# Machine-learning estimates for known or invented materials (not first-principles results)

We ran ML-r2SCAN meta-GGA on Ca2MnSe2F2 [P-4m2] and found that its separation of the two highest valence bands in the VBM spin channel is 0.024 eV.
We ran ML-r²SCAN+U on Ba3Mo2O8 [Fm-3m] and found that its separation of the two highest valence bands in the VBM spin channel is 0.006 eV.